Surrogate-model predictions for real and hypothetical materials.

Compound & Space group & Functional & Incompressibility [GPa] \\
\hline
lutetium titanium oxide Lu₃Ti₄O₁₂ & Pnma & ML-r2SCAN+U & 189 \\
lithium silver vanadium oxide LiAg₂VO₄ & P1̄ & ML-r2SCAN & 68 \\
sodium mercury antimonide Na₃HgSb & P2₁/m & ML-r2SCAN+rVV10 & 22.5 \\
Ru₃PdGa₄ intermetallic & Im3̄m & ML-r2SCAN & 216 \\
Cs₃Bi₂BO₆ & Cc & ML-r2SCAN & 23.5 \\
scandium hafnium nitride Sc₈Hf₂N₉ & R3̄m & ML-r2SCAN & 209 \\
potassium lithium manganese fluoride KLi₂₃Mn₄F₃₂ & C2/m & ML-r2SCAN+U & 66 \\
cadmium oxide CdO₂ & Pa3̄ & ML-r2SCAN+rVV10 & 134 \\
BaSb2(PO4)4 & R-3 & ML-r2SCAN+rVV10 & 59 \\
Na2ZnTiS4 & I-4 & ML-r2SCAN & 36.5 \\
BaPdSc & P-6m2 & ML-r2SCAN+rVV10 & 32.2 \\
Na₄As₄O₁₂·4H₂O & P1̄ & ML-r2SCAN+rVV10 & 35.5 \\
Mg₃Pd₂Au₃ intermetallic & Pmmm & ML-r2SCAN & 115 \\
Ti₃Nb₃AlRh₉ intermetallic & P6₃/mmc & ML-r2SCAN & 228 \\
HfWFe2 & Fm-3m & ML-r2SCAN & 191 \\
Y4CoAg3 & P4/mmm & ML-r2SCAN & 72 \\